# Surrogate-model predictions for possibly hypothetical materials (not calculations)

compound, symmetry, system, functional, remark, VBM depth below vacuum [eV]
thallium praseodymium molybdenum oxide TlPrMo2O8, "Pbcn, no. 60", (001) slab, ML-r2SCAN, 4f levels left out, 7.3